Machine-learning estimates for possibly hypothetical materials:

Y2O3–GeO2 glass (34.2 mol% Y2O3, 65.8 mol% GeO2) / ML-r²SCAN with HSE06's shift (remark: a learned potential made the glass; this method failed a lab check) / predicted optical gap E_opt from Tauc extrapolation 4.9 eV
(1 3 0) orthorhombic intermetallic ScFeAl2 surface (Cmcm) / ML-r²SCAN / vacuum work function 4.0 eV
ML h-BN contacted by Pt (100) / ML-r²SCAN+rVV10 / ideal work of separation (unrelaxed) 0.5 J m⁻²
monoclinic Li15TaNb2O15 (lithium tantalum niobium oxide) (Cm) / ML-r²SCAN / static k value 15
CoHgTe (F-43m), (111) surface / ML-r²SCAN / surface formation energy 0.3 J m⁻²
orthorhombic K3AgNi4O8 (potassium silver nickel oxide) (Pmm2) / ML-r²SCAN+U / predicted band gap E_g 0.4 eV
monoclinic Ca8Sn11MoO32 (calcium tin molybdenum oxide) (C2) / ML-r²SCAN / B_0 116 GPa
Ce2InCuPt (P4/mbm) / ML-r²SCAN / ΔE_f -0.7 eV per atom
Ca0.5Pb0.5HfO3/K0.5Ag0.5TaO3 heterojunction on a (001) NdYO3 substrate / an ML model of a dielectric-dependent hybrid + spin-orbit coupling (remark: this method failed a lab check) / barrier height for electrons going from Ca0.5Pb0.5HfO3 to K0.5Ag0.5TaO3 -1.6 eV
CoTeSe2 (C2/m), (001) surface / ML-RPBE / E_ads(O) from RPBE 1.7 eV
monoclinic Ba2CaV2O8 (barium calcium vanadium oxide) (Pm) / ML-PBEsol+U / static k value 15
tetragonal AgMgAsO4 (I-4), substitutional Ni on the Mg site / ML-HSE (remark: further charges may be stable) / (0/+1) level relative to the valence band maximum 0.5 eV
Si channel with an a-Al0.8Hf0.2O1.6 dielectric / ML-r²SCAN with hybrid band edges (remark: a learned potential made the glass; this method failed a lab check) / CBO (Al0.8Hf0.2O1.6 relative to Si) 1.6 eV
YMg14Zr (P4/mmm) / ML-r²SCAN / shear modulus 23 GPa
Zn3BN3 (P2/m), (102) surface / ML-r²SCAN / ionization potential (IP) 4.3 eV
CdMo gate electrode on a-Al2O3 / ML-r²SCAN (remark: a learned potential made the glass; this method failed a lab check) / metal gate effective work function 3.9 eV
orthorhombic RbCe2O6 (rubidium cerium oxide) (Imma) / ML-r²SCAN+U / shear modulus 32 GPa
β-In0.25Ga1.75O3/β-Al0.25In0.5Ga1.25O3 heterojunction on a (001) β-AlIn0.25Ga0.75O3 substrate / an ML model of a dielectric-dependent hybrid + spin-orbit coupling (remark: this method failed a lab check) / barrier height for holes going from β-In0.25Ga1.75O3 to β-Al0.25In0.5Ga1.25O3 -0.2 eV
(10-10) hexagonal Zn2ZrON2 surface (P63mc) / ML-r²SCAN / ionization potential (IP) 5.0 eV
amorphous Sb13Ge11Ga13Se63 / ML-HSE (remark: a learned potential made the glass) / predicted band gap (tail states excluded) 2.2 eV
hexagonal LiAuAs (lithium gold arsenide) (P-6m2) / ML-r²SCAN / B_0 71 GPa
largely disordered AgAl gate electrode on a-Al2O3 / ML-r²SCAN (remark: a learned potential made the glass; this method failed a lab check) / metal gate effective work function 3.7 eV
tetragonal CaY3Co16Ag6Au2 (I4/mmm) / ML-r²SCAN / shear modulus 44 GPa
TaPt3 on Si(001), with segregated W / ML-r²SCAN / interface energy 0.6 J m⁻²
trigonal TlSnAsO6 (P312) / ML-r²SCAN / shear modulus 65 GPa
triclinic Ho2Zn(SeO4)2(TeO3)2 (P-1) / ML-r²SCAN+U and HSE06 / static k value 10
tetragonal NaLiGa2Te4 (sodium lithium gallium telluride) (I-4) / ML-HSE / predicted band gap E_g 2.4 eV
orthorhombic Sc2Cu2O5 (scandium copper oxide) (Pna21), one copper and one scandium atom with their lattice sites swapped, charge: 0 / ML-r²SCAN / energy cost of swapping two nearby atoms 1.3 eV
P-6m2 MoC(11-20) on Fm-3m K2Te(111) / ML-r²SCAN+rVV10 (remark: this method failed a lab check) / interface separation energy 0.8 J m⁻²
In0.25Al0.625Ga0.125Sb/In0.3125Al0.3125Ga0.375As on GaSb(001) / ML-HSE06 + spin-orbit coupling (remark: this method failed a lab check) / barrier height for holes going from In0.25Al0.625Ga0.125Sb to In0.3125Al0.3125Ga0.375As 0.3 eV
monolayer PtTe2 on VS2 / ML-r²SCAN+rVV10 / ideal work of separation (unrelaxed) 0.3 J m⁻²
(2 2 1) orthorhombic intermetallic LaCu3Al2 surface (Cmmm) / ML-r²SCAN / vacuum work function 3.6 eV